yttrium carbodiimide [R3̄c, rhombohedral]
functional: ML-r2SCAN
n: 1.87

BaCuTa2O7 [P-1]
functional: ML-HSE06
n: 2.04

lithium triniobate [Ia3̄, cubic]
functional: ML-HSE06, of the electrons alone, at long wavelengths
n: 2.25

SrMgF4 [Cmc21]
functional: ML-r2SCAN+U and HSE06
n: 1.426

La3NiInO7 [P63]
functional: ML-HSE06
n: 2.03

K₈GeO₆ [P6₃cm, hexagonal]
functional: ML-r2SCAN
n: 1.650

Ca4Ga3B5O16 [R32]
functional: ML-HSE06, of the electrons alone, at long wavelengths
n: 1.70

FrCs₃Y₃BO₈ [P1̄, triclinic]
functional: ML-r2SCAN
n: 1.83

TlMgAsO₄·6H₂O [Pmn2₁, orthorhombic]
functional: ML-HSE06
n: 1.597

Ba₃(SbO₄)₂ [P3̄, trigonal]
functional: ML-r2SCAN, of the electrons alone, at long wavelengths
n: 1.80

CaOS [Cmce, orthorhombic]
functional: ML-r2SCAN
n: 2.11

Cr2MoC2O12 [R3]
functional: ML-r2SCAN
n: 1.97

potassium hexahydridoplatinate [Fm3̄m, cubic]
functional: ML-r2SCAN
n: 1.655

Ba₂SrCu₂HgO₆ [P4/mmm, tetragonal]
functional: ML-r2SCAN and HSE06
n: 2.13

Li6Mg2SnSe6 [R-3]
functional: ML-r2SCAN and HSE06
n: 2.36

CrSnO₄ [C2/m, monoclinic]
functional: ML-HSE06
n: 2.44